Approximate values from a learned model for possibly hypothetical materials (not simulated directly)

1. Cs6CaZn6Pb2Se12 [P-4]: ML-r2SCAN + spin-orbit coupling conduction-band spin-splitting coefficient α 0.2933 eV Å
2. Cs3ScRh2O6 [C2/m]: ML-r2SCAN + spin-orbit coupling conduction-band spin-splitting coefficient α 0.0000 eV Å
3. C2H2BBrF3N [P-1]: ML-r2SCAN + spin-orbit coupling conduction-band spin-splitting coefficient α 0.0000 eV Å
4. ZnCl2 (zinc chloride) [I4/mmm]: ML-r2SCAN + spin-orbit coupling conduction-band spin-splitting coefficient α 0.0000 eV Å
5. C5H4N2O7W [P21/c]: ML-r2SCAN + spin-orbit coupling conduction-band spin-splitting coefficient α 0.0000 eV Å
6. C14H22Ta2NiO4S4 [P-1]: ML-r2SCAN + spin-orbit coupling conduction-band spin-splitting coefficient α 0.0000 eV Å
7. FeGeS3 [R-3]: ML-r2SCAN + spin-orbit coupling conduction-band spin-splitting coefficient α 0.0000 eV Å
8. MgIn2Se4 (magnesium indium selenide) [I-42m]: ML-r2SCAN + spin-orbit coupling conduction-band spin-splitting coefficient α 0.0724 eV Å
9. K3ZnH5 (potassium zinc hydride) [I4/mcm]: ML-r2SCAN + spin-orbit coupling conduction-band spin-splitting coefficient α 0.0000 eV Å
10. SrMgCl2F2 [P4/nmm]: ML-r2SCAN + spin-orbit coupling conduction-band spin-splitting coefficient α 0.0000 eV Å
11. C10H20Cl2N4Pd [P21/c]: ML-r2SCAN + spin-orbit coupling conduction-band spin-splitting coefficient α 0.0000 eV Å
12. As2Te2O [R-3m]: ML-r2SCAN + spin-orbit coupling conduction-band spin-splitting coefficient α 0.0000 eV Å